Q: What does ML-r2SCAN+rVV10 give for MgGeAs2(001) [I-42d] on a Hg2OClF(010) [Cmme] substrate (remark: this method failed a lab check)?
A: The ideal work of separation (W_sep) is 1.56 J m-2.